Estimates, from a fitted model

Columns: ML-estimated band gap [eV]; ML-estimated thermal conductivity λ [W m⁻¹ K⁻¹]; ML-estimated characteristic Debye temperature [kelvin]; ML-estimated formation enthalpy [eV atom⁻¹]; ML-estimated shear modulus [gigapascals]
FeY(MnO3)3: 1.15 3.84 580 -2.28 92
RbCu2Br3: 3.75 0.378 140 -1.04 7.9
Li0.1Zn0.9Ge1.2Ga0.8N3: 3.15 14.4 590 -0.48 99
Na4Sr3ZnP4: 1.73 1.67 330 -0.87 28.4
Ni0.5Cu0.5Br2 (No. 12): 1.65 1.57 150 -0.60 9.8
Cd0.89Ga0.11O: 2.60 4.38 330 -1.41 40.6
Os0.02B0.98: 1.79 44.9 1200 -0.08 189
Mn0.75Cu0.25Br: 3.35 1.54 170 -0.89 11.1